Machine-learning estimates, not calculations

## K(110) [Im-3m] on CuAu(110) [P4/mmm]
ML-estimated r2SCAN+rVV10 results
W_sep: 1.24 J m⁻²

## NdGa2(10-11) [P6/mmm] on Sb(0001) [R-3m]
ML-estimated r2SCAN+rVV10 results
W_sep: 0.99 J m⁻²

## P63/mmc CaIn2P2(10-10) on I4mm Pb2ZrTiO6(110) [perovskite (100)]
ML-estimated r2SCAN+rVV10 results
W_sep: 0.64 J m⁻²

## Co(110) [Fm-3m] on K(111) [Im-3m]
ML-estimated r2SCAN+rVV10 results
W_sep: 1.09 J m⁻²

## C2/m TaAs2(20-1) on Fm-3m Au(100)
ML-estimated r2SCAN+rVV10 results
W_sep: 1.9 J m⁻²

## Ag(100) [Fm-3m] on Zr(0001) [P63/mmc]
ML-estimated r2SCAN+rVV10 results
W_sep: 3.07 J m⁻²

## PtSn2(110) [Fm-3m] on NbIr(110) [P4/mmm]
ML-estimated r2SCAN+rVV10 results
W_sep: 3 J m⁻²

## CrB(010) [Cmcm] on Ti2C(100) [Fd-3m]
ML-estimated r2SCAN+rVV10 results
W_sep: 4.11 J m⁻²

## Fd-3m YPt2(110) on P6/mmm ZrB2(0001)
ML-estimated r2SCAN+rVV10 results
W_sep: 4.32 J m⁻²

## ThTe(110) [Pm-3m] on HfB12(110) [Fm-3m]
ML-estimated r2SCAN+rVV10 results
W_sep: 3.87 J m⁻²

## Li2S(110) [Fm-3m] on GdTaO4(001) [P2/c]
ML-estimated r2SCAN+rVV10 results
W_sep: 0.92 J m⁻²

## Bi2Te3(0001) [R-3m] on WSe2(0001) [P63/mmc]
ML-estimated r2SCAN+rVV10 results
W_sep: 0.26 J m⁻²

## Zn(0001) on Pd2Si(10−11)
ML-estimated r2SCAN+rVV10 results
remark: this method has passed no lab check, and failed one on pairs that react
W_sep: 2.13 J m⁻²

## Nb3Pt(100) [Pm-3n] on LiC(011) [Immm]
ML-estimated r2SCAN+rVV10 results
remark: this method failed a lab check: work of separation
W_sep: 1.73 J m⁻²

## Pm-3m Ni3Ge(100) on I4/mcm Mo2B(001)
ML-estimated r2SCAN+rVV10 results
W_sep: 6.06 J m⁻²

## Pm-3m NbRh3(100) on Fm-3m K2O(111)
ML-estimated r2SCAN+rVV10 results
remark: this method failed a lab check: work of separation
W_sep: 0.68 J m⁻²